Estimated by a model fitted to DFT

When the Mo_Hf–Sn_Hf center in m-hafnia is calculated with estimated HSE06, the binding energy of the complex (neutral defects, positive if bound) is 0.02 eV.
When the Ba_Zn–Nb_Zn center in IGZO [P2/m, No. 10] (an ordered alloy) is calculated with ML-estimated HSE06, the binding energy of the complex (neutral defects, positive if bound) is 0.11 eV.
We ran ML-predicted HSE06 on the Hf_Al–Fe_i center in theta-aluminum oxide (remark: shallow levels aren't counted) and found that its trap level E_t − E_v (0/1+) is 5.4 eV.
We ran ML-estimated r2SCAN on interstitial O diffusion in 3C-silicon carbide (-2 charge state) and found that its migration barrier is 2.99 eV.
We ran surrogate HSE06 on As on Si's site next to interstitial Na in diamond cubic Si [Fd-3m] and found that its binding energy of the complex (E_F = E_v + E_g/2, positive if bound) is -0.46 eV.
When the Ti_Zr–Zn_Hf center in ordered Hf0.5Zr0.5O2 [Pc, No. 7] (an ordered alloy) is calculated with estimated HSE06, the binding energy of the complex (Ti_Zr′′ + Zn_Hf′′ ⇌ (Ti_Zr–Zn_Hf)′′′′, positive if bound) is -0.42 eV.
We ran ML-estimated HSE06 on the Te_O–Vac_O center in disilicon dinitride oxide [Cmc21, No. 36] (remark: shallow levels aren't counted) and found that its trap level E_t − E_v (1+/2+) is 1.37 eV.
We ran ML-r2SCAN on Nb migration by the vacancy mechanism in CdTe [F-43m] (zinc-blende, on Cd's site, paired with a vacancy of Cd, charge -2) and found that its migration barrier is 1.4 eV.
When S on O's site next to interstitial Co in alpha-quartz GeO2 [P3121] is calculated with surrogate HSE06 (remark: shallow levels aren't counted), the trap level E_t − E_v (2+/3+) is 0.46 eV.
We ran ML-estimated HSE06 on interstitial Cr diffusion in ordered zinc-blende Si0.5Ge0.5 (neutral) and found that its migration barrier is 0.76 eV.
We ran estimated HSE06 on the N_As–Sb_Ga center in gallium(III) arsenide and found that its binding energy of the complex (N_As^{×} + Sb_Ga^{••} + 2 e⁻ ⇌ (N_As–Sb_Ga)^{×}, positive if bound) is 0.74 eV.
We ran estimated HSE06 on the Te_O–Te_O center in m-zirconium dioxide and found that its binding energy of the complex (n-type limit, E_F = E_c, positive if bound) is 1.01 eV.